Q: What does ML-r²SCAN, against HSE06's band edges give for Cu substituting for Sc (CuSc) in Sc₂GeO₅ (C2/c, #15)?
A: The ionization energy of the deepest defect level, measured from the nearer band edge is 2.4 eV.